ML-HSE06+SOC gives Si0.75Ge0.25/Si0.34375Ge0.65625 on Si(001) (remark: this method failed a lab check) a VBO (Si<sub>0.75</sub>Ge<sub>0.25</sub> relative to Si<sub>0.34375</sub>Ge<sub>0.65625</sub>) of -0.43 eV.
ML-r²SCAN gives RbTl(CO3)2 (space group C2/c) a static relative permittivity of 8.4.
ML-r²SCAN predicts that Co<sub>80</sub>Hf<sub>7</sub>Si<sub>13</sub> glass (remark: a learned potential made the glass) has a volumetric mass density of 9.08 g/cm3.
ML-r2SCAN+rVV10 predicts that two-layer Mg<sub>3</sub>Ge<sub>4</sub>O<sub>10</sub>(OH)<sub>2</sub> (remark: this method failed a lab check) has an interfacial work of separation of 0.316 J/m2.
ML-r2SCAN+rVV10 predicts that C<sub>14</sub>H<sub>12</sub>Br<sub>4</sub> (space group P-1) has a hole eff. mass of 4.3 m_e.
ML-r²SCAN predicts that a neutral rhodium vacancy (V<sub>Rh</sub>) in RhMn<sub>3</sub>C (space group Pm-3m) (at the Rh-rich extreme) has a defect formation enthalpy ΔH<sub>f</sub> of 2.16 eV.
ML-r2SCAN+rVV10 with HSE06 band edges predicts that Rh<sub>2</sub>S<sub>3</sub> (100) [Pbcn] covered by Pt<sub>2</sub>Te<sub>3</sub> (0001) [R-3m] (remark: this method failed a lab check) has a barrier height Φ<sub>Bn</sub> of 0.61 eV.
ML-r²SCAN gives a (210)-oriented surface of Cu<sub>4</sub>Rh<sub>15</sub>Zr (space group P4/m) a surface formation energy of 2.30 J/m2.